Surrogate-model predictions

ML-estimated r2SCAN+rVV10 gives Fd-3m MgCu2(100) covered by I4/mmm diplatinum silicide (101) a work of separation of 2.83 J/m².